Estimates, from a fitted model

Columns: ML-estimated thermal conductivity k [W/(m K)]; ML-estimated Debye temperature Θ_D [kelvin]; ML-estimated melting point [kelvin]; ML-estimated volume per atom [Å³]; ML-estimated highest zone-centre phonon frequency [cm^-1]
Ba<sub>4</sub>Bi<sub>2</sub>I<sub>8</sub>O<sub>3</sub>: 0.432, 130, 1000, 35.3, 466
cobalt chloride CoCl: 3.85, 220, 870, 18.67, 294
Al4EuS7: 1.33, 320, 1500, 22.2, 515
calcium gallium antimonide Ca<sub>3</sub>GaSb<sub>3</sub> (Cmce): 1.51, 240, 1300, 29.3, 242
Zr0.9Ti0.1CoSb: 11.9, 390, 1900, 18.46, 267
ZrCoAs: 7.8, 440, 2000, 15.17, 299
B3ErO10Sr4: 1.56, 410, 1800, 13.47, 1335
magnesium indium tin arsenide MgIn<sub>2</sub>SnAs<sub>4</sub>: 5.8, 250, 1100, 27.5, 299
AlVF8: 2.49, 380, 530, 12.86, 874
Ag<sub>10</sub>CdSi<sub>2</sub>S<sub>10</sub>: 0.253, 170, 1000, 20.6, 518
cadmium iron sulfide CdFe<sub>2</sub>S<sub>4</sub>: 4.02, 260, 1200, 20.8, 379
cesium iron antimonide CsFeSb: 2.46, 150, 1000, 33.8, 260
ordered Zn<sub>2</sub>Sn<sub>0.75</sub>Ge<sub>0.25</sub>: 26.8, 260, 660, 20.0, 187
beryllium antimonide BeSb: 14.8, 360, 1200, 19.03, 447
MnGeS<sub>3</sub>: 2.75, 260, 1100, 20.7, 426
AlAs0.49Sb0.51: 23.0, 330, 1500, 25.6, 366
zirconium iridium phosphide ZrIrP: 7.1, 380, 2300, 15.27, 373
Rb<sub>3</sub>SnBi<sub>2</sub>I<sub>10</sub>Cl<sub>3</sub>: 0.243, 110, 640, 41.5, 216
potassium iron cobalt arsenide KFe<sub>1.95</sub>Co<sub>0.05</sub>As<sub>2</sub> (I4/mmm): 2.73, 230, 1300, 20.4, 299
K3Ta5O14: 2.70, 380, 1900, 14.20, 954
Sr<sub>3</sub>Ca<sub>3</sub>Mg<sub>6</sub>AlSb<sub>9</sub>: 1.32, 250, 1400, 29.4, 297
YSeO<sub>3</sub>F: 2.32, 320, 1200, 15.14, 836
calcium gallium phosphide CaGa<sub>2</sub>P<sub>2</sub>: 6.9, 390, 1500, 21.1, 349
Sb<sub>0.9</sub>Fe<sub>0.1</sub>O<sub>2</sub>: 4.59, 410, 1300, 12.74, 811
lead tin oxide Pb<sub>0.07</sub>Sn<sub>0.93</sub>O (Fm-3m): 2.59, 260, 1100, 18.60, 532
calcium manganese lanthanum oxide CaMnLa<sub>2</sub>O<sub>5</sub>: 2.41, 390, 2100, 14.38, 653
zirconium titanium cobalt antimonide Zr<sub>0.5</sub>Ti<sub>0.5</sub>CoSb: 11.7, 400, 1700, 17.84, 270
Al<sub>2</sub>K<sub>6</sub>O<sub>15</sub>Se<sub>3</sub>: 1.49, 340, 1100, 15.21, 960
Sn0.08Ti0.92O2: 5.2, 700, 1900, 10.73, 834
rubidium lanthanum niobium oxide RbLaNb<sub>2</sub>O<sub>7</sub>: 1.49, 370, 1700, 15.05, 913
ZrPCl<sub>10</sub>I: 0.75, 150, 420, 29.1, 567
K<sub>5</sub>GdS<sub>6</sub>O<sub>18</sub>: 1.57, 290, 870, 16.25, 1145